* NaMgAlH6 in P3m1: ML-r2SCAN ε(0) 8.8
* Ba7SrZn4O12 in P2_1: ML-r2SCAN ε(0) 19.9